These calculated values have been blurred a little, so none is exact.

According to approximate r²SCAN+rVV10 with HSE06 band edges, the hole barrier from the lower sheet into the upper for the 2D heterostructure Sb2Te2Se/HfS3 (remark: this method failed a lab check: barrier for holes) equals about -1.1 eV.
With exchange and correlation described by approximate r²SCAN+rVV10 with HSE06 band edges, the electron barrier for monolayer WSSe (Se side down) supported on ZrN(100) (remark: this method failed a lab check: a barrier's change between two contacts, against spectra) is 0.3 eV.
This section concerns vacancy-assisted diffusion of substitutional Ca on Mg sites in rocksalt magnesia (Fm-3m, cubic, 2- charge state), whose top of the highest hop in which the guest moves in approximate HSE is about 1.93 eV.
The entry for manganese substituted for gallium or indium at the interface between In0.5Ga0.5P and the GaAs(001) substrate (1.56 x 10^14 cm^-2) records the approximate HSE segregation energy (from the interior of In0.5Ga0.5P) as about -0.18 eV.
We report the approximate r²SCAN solute-vacancy binding energy (positive if they attract) for vacancy-assisted diffusion of substitutional Pt on Al sites in fcc aluminum (Fm-3m, cubic) as 0.2 eV.
What does approximate r²SCAN give for the upper bound on the migration barrier (in all three dimensions) of Ga migration by the interstitial mechanism in LiTaO3 (R3c, rhombohedral, charge +3)? 2.32 eV.
For Y on La's site next to Zr on La's site in hexagonal La2O3 (P-3m1), we find the approximate HSE metastable transition level above valence band (+1/0) to be about 4.9 eV.
For the unrelaxed work of separation of monolayer Bi2Te3 supported on Sb(01-12), approximate r²SCAN+rVV10 yields 0.2 J/m².
The table lists the approximate r²SCAN+rVV10 unrelaxed work of separation for monolayer PdSe2 supported on ZrN(100) (remark: the sheet didn't stay whole) as 3.12 J/m².
The approximate r²SCAN metastable transition level above valence band (-1/-2) for an Y_Zr-Y_Zr pair in HZO (Pc, monoclinic, ordered alloy phase) is -0.10 eV.
For reference, the approximate HSE metastable transition level above valence band (0/-1) for a Li_Ga-Ca_Ga pair in wurtzite gallium(III) nitride (remark: the host may rearrange around Ca_Ga–Li_Ga(0)) is about 1.76 eV.
If approximate r²SCAN is used for Si migration by the vacancy mechanism in W (Im-3m, bcc, on W's site, paired with a vacancy of W), the resulting top of the highest hop in which the guest moves is about 0.62 eV.
Checked the approximate HSE binding energy (positive if they attract) (between neutral defects) for Ca on Zr's site next to Ge on Zr's site in monoclinic ZrO2 (P21/c) (remark: the host may rearrange around Ca_Zr–Ge_Zr(0); the host may rearrange around Ca_Zr(0)) and got about 1.34 eV.
In approximate HSE, the migration barrier (along [0 0 1]) associated with diffusion of interstitial C in rutile germanium oxide (P42/mnm, tetragonal, 4+ charge state) is 1.2 eV.
With exchange and correlation described by approximate r²SCAN, the migration barrier (along [0 0 1]) for diffusion of interstitial Cu in α-quartz germanium oxide (P3121, trigonal, 1+ charge state) is 0.26 eV.
